Values estimated by a neural network.

Ba3Cu2Sc2O5S2 (space group I4/mmm) by ML-r2SCAN meta-GGA -> effective mass of a hole (m*_h) 1.5 m_e
amorphous 50.4P2O5-31.6HfO2-18TiO2 (mol%) by ML-r2SCAN meta-GGA (remark: a learned potential made the glass) -> static k value 8
Pd2AgSe (space group Cmcm), neutral Pd vacancy, Pd-rich by ML-r2SCAN meta-GGA -> formation enthalpy 0.5 eV
R-3c aluminum fluoride (10-11)/P4/nmm actinium oxychloride (001) junction, fit 2 by ML-r2SCAN+rVV10 with HSE06 band edges -> hole barrier from AlF3 into AcOCl -4.7 eV
Ni3Co3Te2O16 (space group I4/m) by ML-r2SCAN+U -> ΔH_f -1.0 eV/atom
Ag2MgP2S6 (space group C2/c) by ML-r2SCAN meta-GGA -> average lattice thermal conductivity κ_L at 300 K without isotope scattering (Boltzmann transport equation, r2SCAN) 1.2 W/m·K
Sc12Ni6Cu (space group Im-3) by ML-r2SCAN meta-GGA -> ΔH_f -0.3 eV/atom
Mg4SiGe (space group Fm-3m), Pd on Ge's site, in the growth that favours it most by ML-r2SCAN with HSE06 band edges (remark: further charges may be stable) -> defect formation energy at mid-gap 1.2 eV
KUO2(AsO4) (space group P-1) by ML-r2SCAN meta-GGA (remark: without LO-TO splitting) -> highest Γ-point phonon frequency 947 cm⁻¹
MnInAlTe4 (space group I-4) by ML-r2SCAN+rVV10 -> effective mass of a hole (m*_h) 1.1 m_e
amorphous 32.5In2O3-35.8GeO2-23.8SnO2-7.9SiO2 (mol%) by ML-r2SCAN+rVV10 (remark: a learned potential made the glass) -> tensile modulus 99 GPa
NiGa/Ga2AsP (110) contact by ML-r2SCAN with HSE06 band edges (remark: this method failed a lab check) -> n-SBH 1.1 eV